A machine-learned model estimated all of the following values to approximate the stated functional; they are not calculations or measurements. Some random noise has been added.

For a system consisting of Bi(0001)/baddeleyite-type ZrO2(001) with Cl at 12.1 atoms per nm² between film and substrate (remark: not checked against measurements), the surrogate r2SCAN work of separation is about 0.1 J/m2.
For the Pb(001)/NiSi(011) (MnP structure) stack with 7.1 atoms/nm² of C between the layers (remark: not checked against measurements), the surrogate r2SCAN relaxed interfacial work of separation is 0.5 J/m².
If surrogate r2SCAN is used for the Ag(111)/B-ended HfB2(0001) (aluminium diboride structure) stack with H at an areal density of 11.8 nm^-2 between the layers (remark: not checked against measurements), the resulting relaxed work of adhesion is about 0.5 J/m².
The value we adopt for the surrogate r2SCAN work of separation after relaxation of RuAl(110) on aluminium diboride-type ScB2(10-11) with H at 2/3 monolayer coverage trapped beneath the film (remark: not checked against measurements) is 1.6 J/m2.
Result for Bi(0001) bonded to anti-rutile-type Ti2N(111) with Mg at an areal density of 5.5 nm^-2 in between (remark: not checked against measurements), surrogate r2SCAN level, interfacial work of separation (both surfaces relaxed, impurity retained by the one that binds it more strongly): 1.5 J/m2.
The surrogate r2SCAN functional places the work of separation after relaxation for Nb(110) on niobium monoxide-type NbO(110) with Si at a dose of 3.0e14 cm^-2 between them (remark: not checked against measurements) at 3.1 J/m².
Here the relaxed work of separation (cost per unit area of detaching the film, with the impurity on the more favourable face) for Ag(111)/ζ-Fe2N-type W2C(101) with B at a dose of 1.4e15 cm^-2 between film and substrate (remark: this method has passed no lab check, and failed one on pairs that react) is given by surrogate r2SCAN+rVV10 as 1.7 J/m2.
Within surrogate r2SCAN, the relaxed interfacial work of separation for Sb(0001) in contact with MnP-type NiSi(111) across an interface containing a sheet density of 5.3e14 Mg atoms per cm² (remark: not checked against measurements) comes to about 1.0 J/m2.
Next is Bi(0001)/NiSi(111) (MnP structure) with P at 5.3 atoms per nm² between film and substrate (remark: this method has passed no lab check, and failed one on pairs that react), where surrogate r2SCAN+rVV10 puts the work of separation (relaxed, with the impurity staying on whichever surface gives the lower energy) at 0.72 J/m2.
With surrogate r2SCAN, the interfacial work of separation for Sb(0001) in contact with La2O3(0001) (A-type sesquioxide structure) across an interface containing O at 1.14 monolayer coverage (remark: not checked against measurements) is about 0.67 J/m2.
In the surrogate r2SCAN+rVV10 description of the Sn(100)/MoN(0001) (δ-MoN structure) junction incorporating 7.9e14 atoms/cm² of Cl (remark: this method has passed no lab check, and failed one on pairs that react), the interfacial work of separation is about 1.1 J/m².
